# Output of a DFT surrogate for materials that may not exist (not simulated directly)

With ML-r2SCAN+rVV10, we obtain for rhombohedral In4BaP4Se (No. 160) a c-axis electron effective mass of 0.155 m0.

With ML-r2SCAN+U+rVV10, we obtain for trigonal Mg3Si2O9H4 (No. 157) a c-axis electron effective mass of 0.59 m0.

Calculations on K3TlW2O8 (P-3m1) with ML-r²SCAN yield a c-axis electron effective mass of 3.3 m0.

Calculations on orthorhombic RuK3O3 (No. 63) with ML-r²SCAN yield a c-axis electron effective mass of 19.2 m0.

With ML-r²SCAN, we obtain for tetragonal AgHfPO (No. 129) a c-axis electron effective mass of 1.19 m0.

With ML-r²SCAN, we obtain for monoclinic AgScBaSe2S (No. 5) a c-axis electron effective mass of 0.94 m0.

Calculations on SiNi8Pb15O24 (P1) with ML-r2SCAN+rVV10 yield a c-axis electron effective mass of 0.96 m0.

With ML-r²SCAN, we obtain for rhombohedral In3RbCs2F12 (No. 166) a c-axis electron effective mass of 0.62 m0.

Calculations on triclinic Rh2Tl7Na3F20 (No. 1) with ML-r2SCAN+rVV10 yield a c-axis electron effective mass of 4.1 m0.

Calculations on triclinic Ga2TiGeSb2O12 (No. 2) with ML-r²SCAN yield a c-axis electron effective mass of 1.11 m0.

With ML-r²SCAN, we obtain for rhombohedral Bi2Sr3SbH12F6 (No. 148) a c-axis electron effective mass of 1.21 m0.

Calculations on K3CoO3 (P63/m) with ML-r2SCAN+U yield a c-axis electron effective mass of 12.8 m0.

With ML-r2SCAN+rVV10, we obtain for Cs2GeSe4 (C2/m) a c-axis electron effective mass of 1.23 m0.

Calculations on hexagonal Cs2Te2 (No. 194) with ML-r2SCAN+rVV10 yield a c-axis electron effective mass of 0.239 m0.

With ML-r2SCAN+U, we obtain for monoclinic W3CsBr6Cl3 (No. 15) a c-axis electron effective mass of 8.4 m0.

Calculations on trigonal TlK3Te2O8 (No. 164) with ML-r²SCAN yield a c-axis electron effective mass of 0.90 m0.

Calculations on trigonal Nb3SBrCl6 (No. 156) with ML-r2SCAN+rVV10 yield a c-axis electron effective mass of 2.17 m0.

With ML-r2SCAN+U, we obtain for orthorhombic ZnBiB3O7 (No. 39) a c-axis electron effective mass of 0.66 m0.

With ML-r²SCAN, we obtain for orthorhombic Bi2SbPPtO10 (No. 18) a c-axis electron effective mass of 1.34 m0.

Calculations on triclinic Mn2Ag10Sb4S13 (No. 2) with ML-r²SCAN yield a c-axis electron effective mass of 0.81 m0.

With ML-r2SCAN+rVV10, we obtain for Na2OsF7 (P-1) a c-axis electron effective mass of 17.2 m0.

Calculations on monoclinic ZrTaP3O12 (No. 7) with ML-r²SCAN yield a c-axis electron effective mass of 3.0 m0.

Calculations on orthorhombic GaYSr2O5 (No. 36) with ML-r²SCAN yield a c-axis electron effective mass of 0.45 m0.

With ML-r²SCAN, we obtain for tetragonal KThPO (No. 129) a c-axis electron effective mass of 2.28 m0.